ML estimates.

crystal, method, result
hexagonal ZnS(10-10) [4H polytype]/Ba2BiSbO6(10-14), ML-r²SCAN+rVV10 with HSE06 band edges, valence band lineup (ZnS measured from Ba2BiSbO6) -0.11 eV
TeO3(01-12)/TiO2(110) [P42/mnm], ML-r²SCAN+rVV10 with HSE06 band edges, valence band lineup (TeO3 measured from TiO2) -1.06 eV
TiO2(110) [P42/mnm]/BiScO3(010), ML-r²SCAN+rVV10 with HSE06 band edges, valence band lineup (TiO2 measured from BiScO3) -0.17 eV
P-3m1 La2O3(0001) on R-3 MgTiO3(0001), ML-r²SCAN+rVV10 with HSE06 band edges, valence band lineup (La2O3 measured from MgTiO3) 1.09 eV